Neural-network predictions (not simulated directly):

Task: estimate the ML-r²SCAN result for Pt in Al at 700 K.
Answer: free energy of segregation to grain boundaries -0.6 eV